Machine-learning estimates, not calculations

ML-predicted HSE06 run on rutile SnO2, Ag on Sn's site next to Li on Sn's site finished: Fermi-level-dependent binding energy at the valence band's top = 1.16 eV
ML-HSE06 run on litharge-type SnO, Be on the Sn sublattice and substitutional K on the Sn site on neighbouring sites finished: defect-pair binding energy for Be_Sn(0) + K_Sn(-1) → Be_Sn–K_Sn(-1) = 0.65 eV
ML-estimated HSE06 run on rutile GeO2, first-neighbour pair formed by Mn at a site normally held by Ge and N at a site normally held by O finished: charge-neutral pair binding energy = 0.43 eV
ML-HSE06 run on monoclinic HfO2 (P21/c), N on O's site next to interstitial Na finished: binding energy (positive if they attract) (between neutral defects) = 4.3 eV